Estimated by a model fitted to DFT

film of CoSn(10-10) on SrNb4O6(001); surrogate r2SCAN+rVV10; work of separation 1.5 J m⁻²
film of Ac(111) on YVO4(100); surrogate r2SCAN+rVV10 (remark: this method failed a lab check: work of separation); work of separation 1.7 J m⁻²